Estimates, from a fitted model

Columns: ML-estimated band gap [electronvolts]; ML-estimated bulk modulus [GPa]
KZn4(YO3)3 is 3.61 120
Sr2Cr2Te3O2 is 0.66 54
PF3 is 7.72 5.1
Ce3RuO7 is 1.37 150
Mn(AuS)2 is 1.48 60
GaSb0.9P0.1 is 0.75 60
NaYbP2S5.85O0.15 is 1.87 31
Ca2Tb2Se2O3 is 3.22 80